Estimated by a model fitted to DFT

When the +1 state of Ag_i in Cu2O (cuprite) is calculated with estimated r2SCAN, the migration barrier is 0.29 eV.
We ran ML-predicted r2SCAN on the Lu_C-V_C pair, q = +3 in SiC (P63mc) (4H) and found that its migration enthalpy is 4.51 eV.
We ran estimated r2SCAN on vacancy-assisted Mo on N sites (with V_N) in WC-type TaN and found that its activation energy for migration is 4.76 eV.